# Properties predicted by machine learning for known or invented materials

Q: What does ML-DFT (r2SCAN) give for Ca₄Y₂Zn₄₅Ga₆ [P1̄]?
A: The lightness (L*) is 86.9.

Q: What does ML-DFT (r2SCAN) give for ScNi6Si4 [P-6m2]?
A: The mean sound speed is 3.92 km/s.

Task: estimate the ML-r2SCAN+rVV10 result for NbSeAs [P6₃mc].
Answer: density ρ 6.70 g/cm³

Q: What does ML-DFT (r2SCAN) give for Y₂In₈Ga [P4/mmm]?
A: The spectral width of the hyperbolic regime is 0.000 eV.